Estimated by a model fitted to DFT

Compound; Symmetry; Case; Theory; Remark; Result
rutile TiO2; -; Sn on the Ti site beside Al on the Ti site; ML-estimated HSE06; shallow levels aren't counted; +1/-1 thermodynamic level below the CBM 3.02 eV
fluorite-type CaF2; -; interstitial vanadium diffusion, +2 charge state; surrogate DFT (r2SCAN); -; migration barrier 2.12 eV
Ni; -; As on the Ni site paired with a Ni vacancy, fcc; ML-r2SCAN; -; diffusion barrier 1.21 eV
low quartz (SiO2); -; Sc_Si substitution paired with an yttrium atom occupying a silicon site; estimated HSE06; shallow levels aren't counted; ε(+2/+1) above the valence band maximum 0.16 eV
monoclinic ZrO2; -; Na on Zr's site next to interstitial F; estimated HSE06; -; binding energy of the pair in charge state -2 1.53 eV
zinc-blende GaAs; -; F occupying one As site adjacent to the As monovacancy; ML-estimated HSE06; shallow levels aren't counted; location of ε(+1/0) above the valence band edge 0.88 eV
HfZrO4; Pc; single As atom replacing O with F at a site normally held by O as its nearest neighbour, an ordered alloy; ML-estimated HSE06; -; binding energy (positive if they attract) (As_O(-1) + F_O(+1) → As_O–F_O(0)) 0.41 eV
β-Ga2O3; -; Cl on the O site next to a Fe_i interstitial; ML-estimated HSE06; shallow levels aren't counted; transition level above valence band (+3/+2) 1.71 eV